Output of a DFT surrogate for possibly hypothetical materials (not first-principles results):

When P-6m2 NbN(10-10) on P4/nmm NaMgAs(001) is calculated with ML-r2SCAN+rVV10 with HSE06 band edges (remark: this method failed a lab check), the Schottky barrier Φ_n is 1.77 eV.
We ran ML-r2SCAN+rVV10 with HSE06 band edges on tetragonal V3B2(100)/monoclinic Ta2O5(100) (remark: this method failed a lab check) and found that its Schottky barrier Φ_n is 0.67 eV.
We ran ML-r2SCAN+rVV10 with HSE06 band edges on CaCu5-type ThIr5(10-10)/cubic IrP3(110) (remark: this method failed a lab check) and found that its Schottky barrier Φ_n is 1.03 eV.
When orthorhombic V3B4(001)/trigonal MgBr2(0001) is calculated with ML-r2SCAN+rVV10 with HSE06 band edges (remark: this method failed a lab check), the Schottky barrier Φ_n is 0.38 eV.
We ran ML-r2SCAN+rVV10 with HSE06 band edges on cubic Laves phase YRh2(111)/hexagonal YCuO2(11-20) (remark: this method failed a lab check) and found that its Schottky barrier Φ_n is 1.46 eV.
When hexagonal Zn(0001)/rhombohedral MoS2(0001), coincidence cell 2 is calculated with ML-r2SCAN+rVV10 with HSE06 band edges (remark: this method failed a lab check), the Schottky barrier Φ_n is 0.38 eV.
We ran ML-r2SCAN+rVV10 with HSE06 band edges on Fm-3m ZrN(100) on C2/m As2Te3(001) (remark: this method failed a lab check) and found that its Schottky barrier Φ_n is 0.16 eV.
We ran ML-r2SCAN+rVV10 with HSE06 band edges on orthorhombic Cu3Sn(100)/wurtzite-derived Zn2PN3(100) (remark: this method failed a lab check) and found that its Schottky barrier Φ_n is 2.29 eV.
When P63/mmc Ti(10-11) on P21/c Ca3WO6(001) is calculated with ML-r2SCAN+rVV10 with HSE06 band edges (remark: this method failed a lab check), the Schottky barrier Φ_n is 0.33 eV.
We ran ML-r2SCAN+rVV10 with HSE06 band edges on P63/mmc MnSb(10-10) on Fm-3m CaSe(100) (remark: this method failed a lab check) and found that its Schottky barrier Φ_n is 1.77 eV.
When I4/mmm In(110) on I-42d CdSnP2(110) is calculated with ML-r2SCAN+rVV10 with HSE06 band edges (remark: this method failed a lab check), the Schottky barrier Φ_n is 0.37 eV.
When tetragonal MoO2(101)/rock-salt PbPo(100) is calculated with ML-r2SCAN+rVV10 with HSE06 band edges (remark: this method failed a lab check), the Schottky barrier Φ_n is -0.48 eV.